Machine-learning estimates, not calculations

ML-HSE06 run on gallium(III) nitride (GaN), beryllium–iron complex (Be_i–Fe_i) finished: association energy (EF at the CBM, > 0 is attractive) = 0.6 eV
surrogate HSE06 run on monoclinic hafnium dioxide (P21/c), lutetium–nitrogen complex (Lu_Hf–N_O) finished: association energy (EF at the CBM, > 0 is attractive) = -0.42 eV
ML-HSE06 run on C (Fd-3m), B on C's site next to Si on C's site (remark: shallow levels aren't counted) finished: charge-state transition level (0/-1) referenced to the VBM = 1.66 eV
ML-estimated HSE06 run on 4H-silicon carbide, boron–gallium complex (B_C–Ga_C) (remark: shallow levels aren't counted) finished: charge-state transition level (-1/-2) referenced to the VBM = 2.07 eV
ML-estimated HSE06 run on silicon (Si), antimony–chromium complex (Sb_Si–Cr_i) (remark: shallow levels aren't counted) finished: charge-state transition level (+2/+1) under the CBM = 0.44 eV
surrogate HSE06 run on alpha-aluminium oxide (R-3c), molybdenum–titanium complex (Mo_Al–Ti_Al) (remark: shallow levels aren't counted) finished: charge-state transition level (-1/-2) referenced to the VBM = 6.71 eV
ML-predicted HSE06 run on monoclinic ZrO2 (P21/c), Cu on Zr's site next to interstitial Co (remark: shallow levels aren't counted) finished: charge-state transition level (-2/-3) under the CBM = 0.67 eV
estimated HSE06 run on aluminum nitride (AlN), oxygen–nickel complex (O_N–Ni_i) (remark: shallow levels aren't counted) finished: charge-state transition level (+2/+1) referenced to the VBM = 1.58 eV
ML-HSE06 run on β-gallia, molybdenum–hydrogen complex (Mo_Ga–H_i) finished: association energy (Mo_Ga⁺¹ + H_i⁺¹ → (Mo_Ga-H_i)⁺², > 0 is attractive) = -0.32 eV
ML-HSE06 run on IGZO (InGaZnO4) (P2/m), beryllium–hafnium complex (Be_In–Hf_Ga), chemically ordered alloy (remark: shallow levels aren't counted) finished: charge-state transition level (+1/0) referenced to the VBM = 0.49 eV
estimated HSE06 run on bixbyite indium sesquioxide (Ia-3), phosphorus–tungsten complex (P_O–W_In) finished: association energy (P_O⁺⁵ + W_In⁺³ → (P_O-W_In)⁺⁸, > 0 is attractive) = -3.75 eV
ML-estimated HSE06 run on rutile (titania), magnesium–fluorine complex (Mg_Ti–F_i) finished: association energy (Mg_Ti⁻² + F_i⁰ → (Mg_Ti-F_i)⁻², > 0 is attractive) = 0.27 eV